Formula; Space group; System; Method; Remark; Result
BiB3O6; C2/c, #15; -; ML-r2SCAN meta-GGA; -; mean electron mass 1.44 electron masses
Pb2RbYBr8; P2/m; -; ML-r2SCAN+rVV10; -; mean electron mass 1.01 electron masses
Cs2VCl5F; I4mm, #107; (101) surface plane, from the bulk band edges; ML-r2SCAN+U; -; ionization potential 6.48 eV
FeB4/6H-SiC(0001) contact; -; -; ML-r2SCAN with HSE06 band edges; this method failed a lab check; electron barrier 0.43 eV
RbMo2(As2O7)2; P-1, #2; -; ML-r2SCAN+U; -; shear modulus 25.8 GPa
Be solute in Pt at 750 K; -; -; ML-r2SCAN meta-GGA; -; free energy of segregation to grain boundaries -0.37 eV
Ca2Zn3In; Cm, #8; -; ML-r2SCAN meta-GGA; -; shear modulus 30.9 GPa
Zr-Ta-B-O glass (cation ratio Zr:Ta:B = 71:19:10); -; -; ML-r2SCAN+rVV10; a learned potential made the glass; density 5.85 g/cm³
TaS2/Ga2AsSb(001) contact; -; -; ML-r2SCAN with HSE06 band edges; this method failed a lab check; electron barrier 0.17 eV
TiNi2Ga/InGaP2(001) contact; -; -; ML-r2SCAN with HSE06 band edges; this method failed a lab check; electron barrier 0.66 eV
Cs3Mg2ZnAs3; C2/m, #12; -; ML-r2SCAN+rVV10; without LO-TO splitting; top optical phonon 304 cm⁻¹
amorphous Sr86Hf14 oxynitride with 20% N; -; -; ML-r2SCAN meta-GGA; a learned potential made the glass; static dielectric constant 15.0
Sc4BeC2S; P-6m2, #187; -; ML-r2SCAN meta-GGA; -; energy of formation -0.91 eV per atom
YCoRu; Imma, #74; (001) surface plane; ML-r2SCAN meta-GGA; -; surface energy 1.85 J/m²
CaNi2Si; Pmmn, #59; -; ML-r2SCAN meta-GGA; -; plasma frequency 4.46 eV
Sc3Fe8Co7; R-3m; -; ML-r2SCAN meta-GGA; -; energy of formation -0.14 eV per atom
Ca2CdSe3; Pnma, #62; (102) surface plane, from the bulk band edges; ML-HSE06 hybrid DFT; -; ionization potential 5.33 eV
MgCd7Te8; F-43m, #216; -; ML-r2SCAN meta-GGA; -; electronic permittivity by r2SCAN 7.09
CuFeTeO5F; Pna2_1, #33; -; ML-r2SCAN+U+rVV10; without LO-TO splitting; top optical phonon 795 cm⁻¹
Zr8H16HgN6S2; C2/c, #15; -; ML-r2SCAN+rVV10; -; mean electron mass 1.49 electron masses
In0.5Ga0.5As0.25P0.75/InxAl1−xAs (x = 0.0625) interface, pseudomorphic on GaAs(110); -; -; ML-HSE06+SOC; this method failed a lab check; hole barrier from the first layer into the second 0.20 eV
LaScO3/YGaxLu1−xO3 (x = 0.25) interface, pseudomorphic on LaInO3(001); -; -; an ML model of a dielectric-dependent hybrid+SOC; this method failed a lab check; electron barrier from the first layer into the second -0.07 eV
BePCl4; P2_1/c, #14; -; ML-r2SCAN+rVV10; -; hole mass 7.9 m_e
In0.375Ga0.625As0.4375Sb0.5625/Al0.5Ga0.5Sb on GaSb(001); -; -; ML-HSE06+SOC; this method failed a lab check; electron barrier from the first layer into the second 0.89 eV
Sc-doped HfO2 glass (7 cation % Sc); -; -; ML-r2SCAN+rVV10; a learned potential made the glass; Young's modulus 151 GPa
CdSe(110) [F-43m]/Ge(100) [Fd-3m] heterojunction; -; -; ML-r2SCAN+rVV10 with HSE06 band edges; -; valence offset (film less substrate) -1.42 eV
amorphous Ti49Zr25Si16Sr10 oxide; -; -; ML-r2SCAN meta-GGA; a learned potential made the glass; static dielectric constant 19.1
Fe(110) deposited on VB(111) (CrB type); -; -; ML-r2SCAN+rVV10; this method failed a lab check; work of separation 4.97 J/m²
CsCdAlTe3; P2_1/c, #14; (010) surface plane; ML-r2SCAN meta-GGA; -; surface energy 0.13 J/m²
Hg2Tl7; P-3m1; -; ML-r2SCAN+rVV10; -; bulk modulus 34.5 GPa
Ba3Nb12Ag2Pt17; Pmmm, #47; -; ML-r2SCAN meta-GGA; -; plasma frequency 3.38 eV
monolayer WSi2N4 on Mg(10-10); -; -; ML-r2SCAN+rVV10; -; unrelaxed work of separation 0.20 J/m²